{"formula": "C₅H₁₁MnClO₇S", "sg": "P2₁", "xc": "ML-r2SCAN+rVV10 shifted to the HSE06 gap", "double refraction for 589 nm light": 0.07}
{"formula": "Ta₂Sr₄O₉", "sg": "P2₁/c", "xc": "ML-r2SCAN shifted to the HSE06 gap", "double refraction for 589 nm light": 0.03}
{"formula": "Rb2CaZn2Se4", "sg": "C2/m", "xc": "ML-r2SCAN+rVV10 shifted to the HSE06 gap", "double refraction for 589 nm light": 0.07}
{"formula": "RbCuIBr₃", "sg": "P1", "xc": "ML-r2SCAN+rVV10 shifted to the HSE06 gap", "double refraction for 589 nm light": 1.1}
{"formula": "GaY₃O₆", "sg": "Amm2", "xc": "ML-r2SCAN+rVV10 shifted to the HSE06 gap", "double refraction for 589 nm light": 0.04}
{"formula": "C₁₆H₁₅N₃", "sg": "P1̄", "xc": "ML-r2SCAN+rVV10 shifted to the HSE06 gap", "double refraction for 589 nm light": 0.5}
{"formula": "PaCr₂As₃P₆O₂₄", "sg": "P1", "xc": "ML-r2SCAN+U shifted to the HSE06 gap", "double refraction for 589 nm light": 0.07}
{"formula": "NaCa2Fe2N3", "sg": "C2/c", "xc": "ML-r2SCAN shifted to the HSE06 gap", "double refraction for 589 nm light": 1.1}
{"formula": "AlHgNaCl₆", "sg": "C2", "xc": "ML-r2SCAN+rVV10 shifted to the HSE06 gap", "double refraction for 589 nm light": 0.08}
{"formula": "TlAlMg2O6", "sg": "R3", "xc": "ML-r2SCAN shifted to the HSE06 gap", "double refraction for 589 nm light": 0.10}
{"formula": "C14H14INO", "sg": "P21", "xc": "ML-r2SCAN+rVV10 shifted to the HSE06 gap", "double refraction for 589 nm light": 0.23}
{"formula": "C9H10AgClN6O4", "sg": "P-1", "xc": "ML-r2SCAN+rVV10 shifted to the HSE06 gap", "double refraction for 589 nm light": 0.4}
{"formula": "HgMn₂ScLiI₉", "sg": "P2₁", "xc": "ML-r2SCAN+U+rVV10 shifted to the HSE06 gap", "double refraction for 589 nm light": 0.10}
{"formula": "CuNaKCs₄Ge₂O₈", "sg": "P4₂/mnm", "xc": "ML-r2SCAN shifted to the HSE06 gap", "double refraction for 589 nm light": 0.03}
{"formula": "Sc2MnCrO6", "sg": "P21/c", "xc": "ML-r2SCAN+U shifted to the HSE06 gap", "double refraction for 589 nm light": 0.15}
{"formula": "SnZrCaO₅", "sg": "C2/c", "xc": "ML-r2SCAN shifted to the HSE06 gap", "double refraction for 589 nm light": 0.05}
{"formula": "CdMg₂SeS₂", "sg": "Cmc2₁", "xc": "ML-r2SCAN+rVV10 shifted to the HSE06 gap", "double refraction for 589 nm light": 0.019}
{"formula": "YCuCsI₆", "sg": "P1", "xc": "ML-r2SCAN+rVV10 shifted to the HSE06 gap", "double refraction for 589 nm light": 0.5}
{"formula": "SrCa2GeH2", "sg": "Cmcm", "xc": "ML-r2SCAN shifted to the HSE06 gap", "double refraction for 589 nm light": 0.7}
{"formula": "Ca6Ce3As7N", "sg": "P21/c", "xc": "ML-r2SCAN+rVV10 shifted to the HSE06 gap", "double refraction for 589 nm light": 0.5}
{"formula": "Mo₂NCl₇", "sg": "P1̄", "xc": "ML-r2SCAN+U+rVV10 shifted to the HSE06 gap", "double refraction for 589 nm light": 0.5}
{"formula": "H3P7O9", "sg": "P1", "xc": "ML-r2SCAN shifted to the HSE06 gap + spin-orbit coupling", "double refraction for 589 nm light": 0.11}
{"formula": "AgSeF₅", "sg": "C2/c", "xc": "ML-r2SCAN shifted to the HSE06 gap", "double refraction for 589 nm light": 0.3}
{"formula": "Ga₂InYO₆", "sg": "C2/c", "xc": "ML-r2SCAN shifted to the HSE06 gap", "double refraction for 589 nm light": 0.05}